Machine-learning estimates (not simulated directly).

Calculations on a vacant H site in P20H14O2 [P-1] with ML-HSE (remark: further charges may be stable) yield a charge-state transition level (0/+) referenced to the VBM of 0.79 eV.

With ML-HSE, we obtain for Al on Si's site in Ba2Al4SiGeO12 [Amm2] (remark: further charges may be stable) a charge-state transition level (0/+) referenced to the VBM of 0.34 eV.

With ML-DD-RSH-CAM, we obtain for Zr on Ta's site in Bi7Ta3O18 [P1] (remark: further charges may be stable) a charge-state transition level (0/+) referenced to the VBM of 0.59 eV.

Calculations on an O interstitial in SnSiO4 [P-1] with ML-r2SCAN with HSE06 band edges (remark: further charges may be stable) yield a charge-state transition level (0/+) referenced to the VBM of 1.41 eV.